Provenance: each value below was estimated by a machine-learned model emulating the named method, and none was calculated or measured. Some random noise has been added.

Checked the ML-r²SCAN+rVV10 film-substrate work of separation (including relaxation, with the impurity remaining on the surface where it is more stable) for a film of Cu(111) on Hf-ended aluminium diboride-structured HfB₂(0001) with N at a coverage of 0.15 ML at the interface (remark: this method has passed no lab check, and failed one on pairs that react) and got about 3.63 J m-2.
The energy of segregation (dopant at the optimal interface site minus dopant in the semiconductor) obtained with ML-DFT (r2SCAN) for an interstitial Ni atom located at the Si(100)/La₅Si₃ boundary (remark: an idealized interface) is -1.2 eV.
The short answer is that the ML-hybrid DFT (HSE06) pairing energy for neutral defects (positive = bound) for a Mo–Mo defect pair (Mo_i–Mo_i) in silicon-I is 0.7 eV.
Modelling one N atom in place of a host Si atom at the buried interface of Hf₅Ge₃-covered SiGe(100) (remark: an idealized interface) with ML-DFT (r2SCAN), one finds that the segregation energy (dopant energy at the best interface site minus that inside the semiconductor) is -5.0 eV.
Entry for Hf on B's site next to Re on B's site in h-BN (P63/mmc): ML-hybrid DFT (HSE06) complex binding energy for neutral defects (> 0 is attractive) = 1.4 eV.
The ML-r²SCAN+rVV10 value of the work of separation (relaxed, with the impurity staying on whichever surface gives the lower energy) for the interface between Mo(110) and ZrO₂(001) (tetragonal zirconia type) containing 3/4 ML of O (remark: this method failed a lab check: a work of adhesion's change between two substrates) is about 0.72 J m-2.
Going by ML-hybrid DFT (HSE06), the incremental binding energy (separate cluster and interstitial minus the combined complex, all neutral) for a monovacancy with three Te substituted in its first shell in silicon after capturing one Au atom in an interstitial position should be 2.2 eV.
For a defect pair of a Cl atom occupying an O lattice site and an interstitial Ta atom in Cu2O (Pn-3m), ML-hybrid DFT (HSE06) gives the binding energy for neutral pair from neutral constituents (energy cost of separating the pair) as -0.1 eV.
